Surrogate-model predictions

ML-estimated r²SCAN+rVV10 run on Fm-3m VN(100) on Pm-3m LuMg(110) finished: W_sep = 2.55 J m⁻²
ML-estimated r²SCAN+rVV10 run on triclinic HfZrO4(001) [baddeleyite (001)] grown on α-ZnAl2S4(100) finished: W_sep = 1.34 J m⁻²
ML-estimated r²SCAN+rVV10 run on P4/mbm Mo3B2(100) on Pnma PrScO3(001) (remark: this method failed a lab check: work of separation) finished: W_sep = 2.39 J m⁻²
ML-estimated r²SCAN+rVV10 run on interface between Al3Sc(111) and IrSi(011) (remark: this method has passed no lab check, and failed one on pairs that react) finished: W_sep = 3.06 J m⁻²
ML-estimated r²SCAN+rVV10 run on fcc Au(110) grown on rhombohedral Ga7Te10(01-12) (remark: this method failed a lab check: work of separation) finished: W_sep = 1.25 J m⁻²
ML-estimated r²SCAN+rVV10 run on Im-3m W(100) on P4/mbm V3B2(100) finished: W_sep = 6.78 J m⁻²
ML-estimated r²SCAN+rVV10 run on tetragonal Cu2HgSiTe4(001) grown on cubic SrS(100) finished: W_sep = 0.64 J m⁻²
ML-estimated r²SCAN+rVV10 run on hexagonal ScB2(10-11) grown on cubic FeNi3(110) finished: W_sep = 3.54 J m⁻²
ML-estimated r²SCAN+rVV10 run on hexagonal Mg(10-10) grown on CrB-type TaB(010) finished: W_sep = 3.17 J m⁻²
ML-estimated r²SCAN+rVV10 run on Pm-3n Nb3Ge(110) on Pm-3m RbCaF3(110) (remark: this method failed a lab check: work of separation) finished: W_sep = 0.98 J m⁻²
ML-estimated r²SCAN+rVV10 run on triclinic Te3SeO8(001) grown on trigonal Er2O2Se(0001) finished: W_sep = 0.59 J m⁻²
ML-estimated r²SCAN+rVV10 run on orthorhombic YGe(111) grown on anti-ThCr2Si2-type Gd2BiO2(001) finished: W_sep = 1.97 J m⁻²
ML-estimated r²SCAN+rVV10 run on P4/mmm TiAl(110) on Ibam V6Si5(010) finished: W_sep = 3.62 J m⁻²
ML-estimated r²SCAN+rVV10 run on rhombohedral Ni3S2(10-11) grown on orthorhombic In4Se3(010) (remark: this method failed a lab check: work of separation) finished: W_sep = 0.61 J m⁻²
ML-estimated r²SCAN+rVV10 run on hexagonal FeSn(10-10) grown on rhombohedral CaSnF6(01-12) (remark: this method failed a lab check: work of separation) finished: W_sep = 0.61 J m⁻²
ML-estimated r²SCAN+rVV10 run on hexagonal LaZn5(10-10) grown on cubic AlAs(110) (remark: this method failed a lab check: work of separation) finished: W_sep = 1.99 J m⁻²